{"formula": "amorphous Ta80Zn20 oxide", "xc": "ML-r²SCAN+rVV10", "remark": "a learned potential made the glass", "average number of nearest neighbors per cation": 5.44}
{"formula": "NaTcS4", "sg": "Pm, No. 6", "xc": "ML-DFT-r2SCAN", "r2SCAN band gap without spin-orbit coupling [eV]": 1.30}